# Surrogate-model predictions for real and hypothetical materials

When amorphous Ge77Si23 oxide is calculated with ML-DFT (r2SCAN) (remark: a learned potential made the glass), the low-frequency dielectric constant is 5.12. We ran ML-DFT (r2SCAN) on amorphous Si70B25Fe5 oxide (remark: a learned potential made the glass) and found that its low-frequency dielectric constant is 3.79. When amorphous Hf41Ta37Sn22 oxide is calculated with ML-DFT (r2SCAN) (remark: a learned potential made the glass), the low-frequency dielectric constant is 17.3. We ran ML-DFT (r2SCAN) on amorphous 69ZrO$_{2}$·15SiO$_{2}$·9HfO$_{2}$·7BaO (remark: a learned potential made the glass) and found that its low-frequency dielectric constant is 18.6. We ran ML-DFT (r2SCAN) on amorphous 48.7HfO$_{2}$·36SiO$_{2}$·5.8Sc$_{2}$O$_{3}$·9.5ZrO$_{2}$ (remark: a learned potential made the glass) and found that its low-frequency dielectric constant is 12.7. We ran ML-DFT (r2SCAN) on amorphous Si$_{16}$C$_{42}$Te$_{42}$ (remark: a learned potential made the glass) and found that its low-frequency dielectric constant is 14.0. We ran ML-DFT (r2SCAN) on amorphous Al$_{40}$C$_{56}$H$_{4}$ (density 2.543 g/cm³) (remark: a learned potential made the glass) and found that its low-frequency dielectric constant is 13.6. When amorphous Ta37Si36Te27 oxide is calculated with ML-DFT (r2SCAN) (remark: a learned potential made the glass), the low-frequency dielectric constant is 11.7. When amorphous Fe89Si11 oxide is calculated with ML-DFT (r2SCAN) (remark: a learned potential made the glass), the low-frequency dielectric constant is 13.3. When amorphous 47.7BaO·38.6SnO$_{2}$·13.6Ta$_{2}$O$_{5}$ is calculated with ML-DFT (r2SCAN) (remark: a learned potential made the glass), the low-frequency dielectric constant is 14.3. When amorphous 80.2ZnO·13.2In$_{2}$O$_{3}$·6.6Ga$_{2}$O$_{3}$ is calculated with ML-DFT (r2SCAN) (remark: a learned potential made the glass), the low-frequency dielectric constant is 13.3. When amorphous 69.2SiO$_{2}$·25.8La$_{2}$O$_{3}$·5ZrO$_{2}$ is calculated with ML-DFT (r2SCAN) (remark: a learned potential made the glass), the low-frequency dielectric constant is 12.6.